Approximate values from a learned model for possibly hypothetical materials (not calculations).

With ML-r²SCAN+rVV10 with HSE06 band edges, we obtain for P63/mmc Zn(10-10) on I4/mmm SnF4(001) (remark: this method failed a lab check) an n-type Schottky barrier height of -0.06 eV.

Calculations on Rb2CaI2F2 (space group I4/mmm) with ML-DFT-HSE06 yield an estimated bandgap of 5.32 eV.

Calculations on NaNiAl4As2 (space group R-3m) with ML-DFT-r2SCAN yield an estimated bandgap of 0.00 eV.

With ML-DFT-r2SCAN, we obtain for CaLa3Ni (space group Pm-3m) a formation enthalpy of -0.05 eV atom⁻¹.